Within ML-r2SCAN meta-GGA, tetragonal NiIrPO (P-4m2) is found to have a compression modulus of 142 GPa.

Within ML-r2SCAN meta-GGA, MgTi2Ru3 (P4/mmm) is found to have a compression modulus of 181 GPa.